Formula  Space group  Functional  ωp,min [eV]
BaCuPdP  P4/nmm  ML-r2SCAN meta-GGA  0.93